ML estimates for known or invented materials:

Formula, Functional, Remark, Work of separation [J/m²]
Mo(110) on SrHfO3(001) (orthorhombic perovskite structure), ML-r²SCAN+rVV10, this method failed a lab check, 1.94
Pd(111) on top of ScN(001), ML-r²SCAN+rVV10, this method failed a lab check, 2.16
Ti(0001) on top of AlF3(01−12), ML-r²SCAN+rVV10, this method failed a lab check, 1.43
Rh(111) on top of S-ended Ti2SC(0001), ML-r²SCAN+rVV10, this method failed a lab check, 2.45
Cr(110) on top of CoSi(001), ML-r²SCAN+rVV10, this method failed a lab check, 4.06
RuAl(110) on top of V-ended V3Si(001), ML-r²SCAN+rVV10, this method failed a lab check, 4.46
Au(001) on top of NaF(110), ML-r²SCAN+rVV10, this method failed a lab check, 0.53
Bi(0001) on N-ended Ta2N(−12−11) (ε-Fe2N structure), ML-r²SCAN+rVV10, this method failed a lab check, 1.25
Ni(111) on top of Hf-ended HfB2(0001), ML-r²SCAN+rVV10, this method failed a lab check, 5.37
Ru(0001) on top of Ta2Si(101), ML-r²SCAN+rVV10, this method failed a lab check, 5.18
Ce(001) on top of Mo-ended Mo2B(001), ML-r²SCAN+rVV10, this method failed a lab check, 3.52
Cr(110) on BaO-ended BaTiO3(001) (cubic perovskite structure), ML-r²SCAN+rVV10, this method failed a lab check, 0.84
Nb(110) on top of C49-type TiSi2(001), ML-r²SCAN+rVV10, this method failed a lab check, 4.19
Cu(001) on V2C(111) (ζ-Fe2N structure), ML-r²SCAN+rVV10, this method failed a lab check, 3.27
La(111) on top of W5Si3(101), ML-r²SCAN+rVV10, this method failed a lab check, 3.23
Sn(100) on PtCoO2(11−20) (delafossite structure), ML-r²SCAN+rVV10, this method failed a lab check, 1.75
Re(0001) on top of corundum-type In2O3(11−20), ML-r²SCAN+rVV10, this method failed a lab check, 2.44
Ta(110) on top of SrMoO3(110), ML-r²SCAN+rVV10, this method failed a lab check, 3.19
Ti(0001) on top of V2C(111), ML-r²SCAN+rVV10, this method failed a lab check, 4.67
Ir(111) on top of TiSi-ended Ti5Si3(10−11), ML-r²SCAN+rVV10, this method failed a lab check, 4.95
Cu3Au(111) on Si2N2O(010) (sinoite structure), ML-r²SCAN+rVV10, this method failed a lab check, 1.65
Bi(0001) on top of Al2SiO5(001), ML-r²SCAN+rVV10, this method failed a lab check, 0.37
TiN(001) on WSi2(101) (molybdenum disilicide structure), ML-r²SCAN+rVV10, this method failed a lab check, 1.81
CuPd(110) on top of MoO2(100), ML-r²SCAN+rVV10, this method failed a lab check, 1.60
Co(0001) on top of YAlO3(100), ML-r²SCAN+rVV10, this method failed a lab check, 1.45
Pb(001) on top of Nb-ended NbB2(0001), ML-r²SCAN+rVV10, this method failed a lab check, 2.64
Ir(001) on top of CoSi2(111), ML-r²SCAN+rVV10, this method failed a lab check, 5.00
W(110) on top of OsB2(110), ML-r²SCAN+rVV10, this method failed a lab check, 5.16
NiAl(110) on CaF2(111) (fluorite structure), ML-r²SCAN+rVV10, this method failed a lab check, 0.44
RuAl(110) on top of ZnO(10−10), ML-r²SCAN+rVV10, this method failed a lab check, 1.92
Mg(0001) on Sc2O3(110) (bixbyite structure), ML-r²SCAN+rVV10, this method failed a lab check, 0.82
Os(0001) on top of HfSiO4(101), ML-r²SCAN+rVV10, this method failed a lab check, 1.25